Estimates for ideal, clean interfaces

According to surrogate r²SCAN+rVV10, HgIn(01-12) [R-3m] on ZrS(001) [P4/nmm] has a work of separation of 0.72 J/m².
According to surrogate r²SCAN+rVV10, P4/mmm MnPt(001) on Pm-3m HoTl(110) has a work of separation of 2.81 J/m².
According to surrogate r²SCAN+rVV10, Sn(110) [I4₁/amd] on BaTe₂(101) [I4/mcm] (remark: this method failed a lab check: work of separation) has a work of separation of 0.79 J/m².
At the surrogate r²SCAN+rVV10 level, Be(0001) bonded to rhombohedral trifluoride-structured AlF₃(11−20) (remark: this method failed a lab check: a work of adhesion's change between two substrates) shows a work of separation of 0.18 J/m².
At the surrogate r²SCAN+rVV10 level, CaAg(001) [Cmcm] on Si₃N₄(10-10) [P6₃/m] (remark: this method failed a lab check: work of separation) shows a work of separation of 2.45 J/m².
At the surrogate r²SCAN+rVV10 level, Th(110) [Fm-3m] on GeO₂(110) [P4₂/mnm] (remark: this method failed a lab check: work of separation) shows a work of separation of 2.53 J/m².
According to surrogate r²SCAN+rVV10, ThNi₂(10-11) [P6/mmm] on ScSi(111) [Cmcm] has a work of separation of 2.69 J/m².
At the surrogate r²SCAN+rVV10 level, LaMg₂(100) [Fd-3m] on TmIn₃(100) [Pm-3m] shows a work of separation of 2.13 J/m².
According to surrogate r²SCAN+rVV10, Rb₂S₃(110) [Cmc2₁] on PbTi₃O₇(001) [P2₁/m] has a work of separation of 0.71 J/m².
At the surrogate r²SCAN+rVV10 level, ZrO₂(111) [Fm-3m] on CaSc₂O₄(001) [Pnma] shows a work of separation of 1.86 J/m².
According to surrogate r²SCAN+rVV10, Fm-3m LaSe(100) on Cmcm KCuO2(010) (remark: this method failed a lab check: work of separation) has a work of separation of 2.47 J/m².
At the surrogate r²SCAN+rVV10 level, F-43m Li2AgSb(110) on I41/a BaAu2O4(112) shows a work of separation of 2.94 J/m².
According to surrogate r²SCAN+rVV10, BaMg₂Sb₂(10-11) [P-3m1] on FeSe₂(010) [Pnnm] has a work of separation of 0.6 J/m².
According to surrogate r²SCAN+rVV10, CuAl₂(211) [I4/mcm] on LaGa₂(10-12) [P6/mmm] has a work of separation of 2.29 J/m².
According to surrogate r²SCAN+rVV10, Na₃OCl(100) [Pm-3m] on InGaSb₂(001) [P-4m2] [zincblende (100)] has a work of separation of 1.23 J/m².
According to surrogate r²SCAN+rVV10, VB₂(10-11) [P6/mmm] on Co₂FeAl(100) [Fm-3m] has a work of separation of 4.24 J/m².